1. monoclinic K1 O15 P5 Pb2 in Pc, No. 7: ML-DFT-r2SCAN low-frequency dielectric constant 12
2. cubic Ga7 Nb1 Sb8 in F-43m, No. 216: ML-r2SCANh low-frequency dielectric constant 16